Ag4LaSn3Te8 (10-116) [R-3m, rhombohedral] / ML-BEEF-vdW, on RPBE's structures / BEEF-vdW adsorption energy of CO: -0.33 eV
ZrNb5C4 [C2/m], (131) surface / an ML model of the study of adsorption in HSE06+D4 (starting from r²SCAN+rVV10's structures) / E_ads(S) from HSE06+D4: -3.88 eV
BaZn (0001) [P6_3/mmc, hexagonal] / ML-RPBE / hydrogen adsorption energy calculated with the RPBE functional: -0.29 eV
SrCdSe2 (001) [P4/nmm, tetragonal] / an ML model of the study of adsorption in HSE06 (starting from r²SCAN's structures) / S adsorption energy (HSE06): 0.98 eV
CuCoGe [Pnma], (101) surface / ML-BEEF-vdW, on RPBE's structures / BEEF-vdW sulfur adsorption energy E_ads: -1.17 eV
La3TaO7 (010) [Cmcm, orthorhombic] / ML-r2SCAN / DFT-r2SCAN adsorption energy of atomic oxygen: 1.63 eV
Cs2AgNbS4 (001) [Fddd, orthorhombic] / ML-RPBE / hydrogen adsorption energy calculated with the RPBE functional: 1.19 eV
Hf12MnC10 [P3], (02-21) surface / ML-RPBE / hydrogen adsorption energy calculated with the RPBE functional: -0.94 eV